KMnLaBr$_6$ [P$\bar{3}$1c, no. 163] was studied in ML-r²SCAN+rVV10, where its splitting of the top two valence bands equals 0.000 eV.

BaHo$_2$CaO$_5$ [Pnma, no. 62] was studied in ML-r2SCAN meta-GGA, where its splitting of the top two valence bands equals 0.000 eV.

K$_4$Rb$_3$Na$_3$Ag$_2$Bi$_4$ [R$\bar{3}$m, no. 166] was studied in ML-r²SCAN+rVV10, where its splitting of the top two valence bands equals 0.003 eV.

Tl$_2$YGaCl$_6$ [R$\bar{3}$, no. 148] was studied in ML-r²SCAN+rVV10, where its splitting of the top two valence bands equals 0.964 eV.

KTb(CO$_3$)$_2$ [C2/c, no. 15] was studied in ML-r2SCAN meta-GGA, where its splitting of the top two valence bands equals 0.093 eV.

Within ML-r²SCAN+rVV10, C16H13ClN2O3 [Cc] is found to have a splitting of the top two valence bands of 0.002 eV.

Y$_4$V$_2$O$_{11}$ [Cm, no. 8] was studied in ML-r2SCAN meta-GGA, where its splitting of the top two valence bands equals 0.073 eV.

Within ML-r2SCAN meta-GGA, B$_7$O$_6$N$_3$ [Cm, no. 8] is found to have a splitting of the top two valence bands of 0.463 eV.

BeCdS$_2$ [P$\bar{4}$m2, no. 115] was studied in ML-r2SCAN meta-GGA, where its splitting of the top two valence bands equals 0.010 eV.

Within ML-r²SCAN+rVV10, C7H5I2NTe [P21/c] is found to have a splitting of the top two valence bands of 0.001 eV.

KAgHfS$_3$ [P2$_1$/m, no. 11] was studied in ML-r2SCAN meta-GGA, where its splitting of the top two valence bands equals 0.411 eV.

Within ML-r²SCAN+rVV10, Ca$_4$NH$_5$ [P$\bar{3}$m1, no. 164] is found to have a splitting of the top two valence bands of 0.030 eV.

KRb2Sc3F12 [R-3m] was studied in ML-r2SCAN meta-GGA, where its splitting of the top two valence bands equals 0.004 eV.

Sc3InS6 [Cmc21] was studied in ML-r²SCAN+rVV10, where its splitting of the top two valence bands equals 0.089 eV.

Within ML-r2SCAN meta-GGA, C$_{18}$H$_{13}$ClN$_2$O$_2$ [P$\bar{1}$, no. 2] is found to have a splitting of the top two valence bands of 0.047 eV.

Within ML-r²SCAN+rVV10, InCl2Br [P1] is found to have a splitting of the top two valence bands of 0.011 eV.